Surrogate-model predictions

[surrogate HSE06] monoclinic HfO2, Be_Hf substitutional defect and Li at an interstitial site side by side (remark: shallow levels aren't counted): energy of the +2/+1 transition above the valence band top = 0.4 eV
[ML-estimated HSE06] 4H-SiC, substitutional P on the C site with the Pt_C substitutional defect as its nearest neighbour (remark: shallow levels aren't counted): transition level for +3/+2 relative to the VBM = 0.37 eV
[estimated HSE06] hexagonal GaN, Ga_i interstitial paired with a nitrogen atom at an interstitial site (remark: shallow levels aren't counted): position of the +2/0 level above the VBM = 2.44 eV
[estimated HSE06] rhombohedral LaAlO3 [R-3c], Mg on La's site next to S on O's site (remark: shallow levels aren't counted): transition level above valence band (+5/+3) = 0.74 eV